non-crystalline 51HfO₂–49WO₃ (mol%) was studied in ML-r²SCAN with HSE06's shift (remark: a learned potential made the glass; this method failed a lab check), where its estimated E_Tauc equals 4.2 eV.